README: all listed values are machine-learned estimates of what the stated method would give and should not be cited as calculations or measurements. Some random noise has been added.

The solute segregation energy (energy with the dopant at its preferred interface site less that with it in the semiconductor) obtained with estimated r2SCAN for Ta at an interstitial site at an interface site in the NiSi (MnP type)/SiGe(110) stack (remark: an idealized interface) is -2.75 eV.
Estimated r2SCAN predicts the best-site segregation energy for a single Sc interstitial where Zr5Ge3 meets Si(111) (remark: an idealized interface) to be -2.4 eV.
Estimated r2SCAN interfacial dopant segregation energy for Sn at a site normally held by Ge sitting between the TaGe2 film and the Ge(110) surface (remark: an idealized interface): -0.4 eV.
Property: interface segregation energy (lowest-energy interface site minus semiconductor bulk site); system: one Hf atom in an interstitial position located at the Si(001)/amorphous Al2Hf2O7 boundary (remark: an idealized interface; a learned potential made the glass); estimated r2SCAN value: -1.64 eV.
Estimated r2SCAN segregation energy (minimum dopant energy over interface sites minus its energy within the semiconductor) for the Ti_i defect at the interface of TaPd3 on Ge(111) (remark: an idealized interface): -2.6 eV.
In estimated r2SCAN, the interface segregation energy (lowest-energy interface site minus semiconductor bulk site) associated with the Pd_i defect where Cu3Se2 meets Si(001) (remark: an idealized interface) is -0.6 eV.
If estimated r2SCAN is used for Se on a host lattice site at the junction of PdH and Si(111) (remark: an idealized interface), the resulting solute segregation energy (energy with the dopant at its preferred interface site less that with it in the semiconductor) is -2.09 eV.
